{"compound": "copper indium diselenide", "space_group": "No. 122", "system": "Mg on the Cu site, in the growth that favours it most", "method": "ML-r2SCAN with HSE06 band edges", "remark": "further charges may be stable", "charge-state +1 formation energy (EF at the VB maximum) [eV]": -0.38}
{"compound": "BaSi6ON8", "space_group": "No. 44", "system": "antisite N on the O sublattice, in the growth that favours it most", "method": "ML-r2SCAN with HSE06 band edges", "remark": "further charges may be stable", "charge-state +1 formation energy (EF at the VB maximum) [eV]": 1.42}
{"compound": "GaAs", "space_group": "F-43m", "system": "Ni on Ga's site, in the growth that favours it most", "method": "ML-r2SCAN with HSE06 band edges", "remark": "further charges may be stable", "charge-state +1 formation energy (EF at the VB maximum) [eV]": 1.68}
{"compound": "AlFeBe2O5", "space_group": "No. 74", "system": "Al vacancy, in the growth that favours it most", "method": "ML-r2SCAN with HSE06 band edges", "remark": "further charges may be stable", "charge-state +1 formation energy (EF at the VB maximum) [eV]": 4.27}